Estimated by a model fitted to DFT

When a film of tetragonal LaOF(100) on sulvanite-type Cu$_3$TaTe$_4$(100) is calculated with ML-r2SCAN+rVV10, the work of separation is 0.77 J/m².
We ran ML-r2SCAN+rVV10 on a film of cubic SrTiO$_3$(100) on defect chalcopyrite ZnAl$_2$Se$_4$(100) and found that its work of separation is 0.4 J/m².
When a film of CaCu5-type YCo$_5$(0001) on hexagonal Ti(0001) is calculated with ML-r2SCAN+rVV10, the work of separation is 5.32 J/m².
We ran ML-r2SCAN+rVV10 on a film of antifluorite K$_2$S(111) on cubic K$_2$Se(111) and found that its work of separation is 0.53 J/m².
When a film of hexagonal WC(11$\bar{2}$0) on orthorhombic Ti$_6$Ge$_5$(110) is calculated with ML-r2SCAN+rVV10, the work of separation is 4.36 J/m².
We ran ML-r2SCAN+rVV10 on a film of hexagonal Hf$_5$Ge$_3$(0001) on fcc Al(110) and found that its work of separation is 3.14 J/m².
We ran ML-r2SCAN+rVV10 on a film of L12 ThRh$_3$(110) on cubic FeNi$_3$(100) and found that its work of separation is 4.48 J/m².
When P63/mmc Hf3Al3C5(0001) on P63/mmc Cd(10-11) is calculated with ML-r2SCAN+rVV10, the work of separation is 1.95 J/m².
We ran ML-r2SCAN+rVV10 on a film of L12 NbRh$_3$(111) on fcc Cu(111) and found that its work of separation is 3.95 J/m².
When a film of C15 LuIr$_2$(111) on hexagonal MoS$_2$(0001) is calculated with ML-r2SCAN+rVV10 (remark: this method failed a lab check: work of separation), the work of separation is 1.78 J/m².
When a film of hexagonal Nb$_3$S$_4$(10$\bar{1}$0) on B2 VTc(110) is calculated with ML-r2SCAN+rVV10, the work of separation is 2.43 J/m².
When a film of C40 NbGe$_2$(10$\bar{1}$0) on hexagonal LaZn$_5$(10$\bar{1}$0) is calculated with ML-r2SCAN+rVV10, the work of separation is 2.95 J/m².
We ran ML-r2SCAN+rVV10 on a film of cubic HfN(100) on bcc K(110) and found that its work of separation is 0.41 J/m².
When a film of anti-ThCr2Si2-type La$_2$BiO$_2$(101) on rhombohedral NaInSe$_2$(10$\bar{1}$1) is calculated with ML-r2SCAN+rVV10 (remark: this method failed a lab check: work of separation), the work of separation is 1.02 J/m².
When a film of tetragonal NbPd$_3$(001) on marcasite-type CuSe$_2$(010) is calculated with ML-r2SCAN+rVV10, the work of separation is 3.01 J/m².
When a film of orthorhombic Ir$_2$Si(010) on cubic ZrMo$_2$(110) is calculated with ML-r2SCAN+rVV10, the work of separation is 5.35 J/m².
When a film of monoclinic MoO$_2$(010) on tetragonal Ta$_5$Ge$_3$(101) is calculated with ML-r2SCAN+rVV10, the work of separation is 2.36 J/m².
We ran ML-r2SCAN+rVV10 on P-3m1 Sc2C(0001) on F-43m GaAs(110) (remark: this method failed a lab check: work of separation) and found that its work of separation is 2.39 J/m².
When Fm-3m PbTe(100) on P41212 TeO2(101) is calculated with ML-r2SCAN+rVV10, the work of separation is 0.48 J/m².
When a film of hexagonal Tc(0001) on CsCl-type LiTl(111) is calculated with ML-r2SCAN+rVV10, the work of separation is 2.42 J/m².
We ran ML-r2SCAN+rVV10 on a film of hexagonal ZnS(10$\bar{1}$0) on cubic CsPbCl$_3$(100) and found that its work of separation is 0.52 J/m².
When a film of trigonal Sm$_2$O$_2$Se(01$\bar{1}$1) on orthorhombic In$_4$Se$_3$(100) is calculated with ML-r2SCAN+rVV10, the work of separation is 0.68 J/m².
We ran ML-r2SCAN+rVV10 on Al(111)/polar orthorhombic hafnia-structured ZrO$_2$(210) (remark: this method failed a lab check: a work of adhesion's change between two substrates) and found that its work of separation is 1.29 J/m².
We ran ML-r2SCAN+rVV10 on a film of CrB-type NiB(111) on β-BaCu$_4$S$_3$(010) (remark: this method failed a lab check: work of separation) and found that its work of separation is 0.64 J/m².
We ran ML-r2SCAN+rVV10 on a film of hexagonal CdSe(11$\bar{2}$0) on cubic Na$_2$Se(110) and found that its work of separation is 0.39 J/m².
We ran ML-r2SCAN+rVV10 on a film of cubic ScSe(100) on tetragonal ZnGa$_2$Se$_4$(100) (remark: this method failed a lab check: work of separation) and found that its work of separation is 0.76 J/m².
We ran ML-r2SCAN+rVV10 on a film of tetragonal Ti$_4$O$_5$(100) on tetragonal Mo$_3$B$_2$(110) and found that its work of separation is 4.04 J/m².
When a film of rock-salt InTe(111) on bcc K(111) is calculated with ML-r2SCAN+rVV10, the work of separation is 1.21 J/m².
When Bi(0001)/Cu$_2$O(111) is calculated with ML-r2SCAN+rVV10 (remark: this method failed a lab check: a work of adhesion's change between two substrates), the work of separation is 0.84 J/m².
When Mg(0001) on MoB(112) (α-MoB structure) is calculated with ML-r2SCAN+rVV10 (remark: this method has passed no lab check, and failed one on pairs that react), the work of separation is 2.44 J/m².
We ran ML-r2SCAN+rVV10 on a film of cubic ZnS(110) on rhombohedral KLaO$_2$(10$\bar{1}$4) and found that its work of separation is 0.64 J/m².
We ran ML-r2SCAN+rVV10 on a film of cubic Ba$_3$SnO(100) on orthorhombic Ru$_5$Si$_3$(100) and found that its work of separation is 2.38 J/m².